Machine-learning estimates, not calculations

ML-predicted HSE06 run on cubic CaF2, Hf substituting for Ca paired with Mg replacing a Ca atom finished: pair binding energy for a Fermi level at the conduction band's bottom = 0.21 eV
surrogate HSE06 run on C-type Sc2O3, substitutional Mg on the Sc site next to a vacancy on the O sublattice finished: energy gain upon Mg_Sc(-1) + v_O(+2) → Mg_Sc–v_O(+1) = 0.94 eV
estimated HSE06 run on crystalline InGaZnO4, with Ga and Zn ordered in rows, iron atom occupying an indium site paired with a La_Ga substitution finished: pair binding energy at total charge -1 = 0.21 eV
ML-predicted HSE06 run on zinc-blende GaAs in F-43m, Ni on Ga's site next to interstitial O finished: complex binding energy for total charge -1 = 0.21 eV
ML-predicted HSE06 run on β-Ga2O3, La on Ga's site next to interstitial N finished: binding energy in the neutral charge state = 0.14 eV
ML-predicted HSE06 run on zircon-type ZrSiO4, magnesium in place of one silicon atom beside boron replacing a zirconium atom finished: complex binding energy, B_Zr(0) + Mg_Si(+1) → B_Zr–Mg_Si(+1) = 2.01 eV
estimated HSE06 run on monoclinic HfO2, N_O-Si_O pair finished: E_B (neutral) = 2.91 eV
surrogate HSE06 run on theta-Al2O3, nearest-neighbor pair of Ge substituting for Al and Cl replacing an O atom finished: pair binding energy at total charge -2 = 0.81 eV